Machine-learning estimates, not calculations

estimated r2SCAN predicts that Sr migration by the vacancy mechanism in Al (space group Fm-3m) (fcc, on Al's site, paired with a vacancy of Al) has a diffusion barrier of 1.5 eV.

surrogate HSE06 gives interstitial manganese diffusion in Si2N2O (space group Cmc21) (orthorhombic, charge +1) an activation energy for migration of 0.34 eV.

surrogate HSE06 gives a Mn_i interstitial beside Ga at a Si site in 4H-SiC (space group P63mc) a binding energy when E_F lies at the valence band's top of 1.49 eV.

ML-estimated HSE06 predicts that a complex of the Mg_Zn substitutional defect and Te substituting for Se at nearest-neighbour separation in zinc-blende ZnSe has a stabilization energy of the pair in Mg_Zn(0) + Te_Se(0) → Mg_Zn–Te_Se(0) of 0.06 eV.